Crystal	Space group	Method	Plasmonic quality −ε1/ε2 at 633 nm
AuSn5Ge	R-3m	ML-DFT-r2SCAN	0.96
YZr2ScGa4Pt2	P-62m, hexagonal	ML-DFT-r2SCAN	0.02
Mg4Mn2Sn3Bi24	C2/m	ML-DFT-r2SCAN	0.40
Hf2CaSb	Cmcm, orthorhombic	ML-DFT-r2SCAN	0.00
Rh5HgSn6	P4/mmm, tetragonal	ML-DFT-r2SCAN	0.08
HfAlCu3Mo3Au8	R-3m, rhombohedral	ML-DFT-r2SCAN	0.14
AsAg2Ge	Fm-3m	ML-DFT-r2SCAN	0.45
CaLaScSn	Pmmm, orthorhombic	ML-DFT-r2SCAN	0.09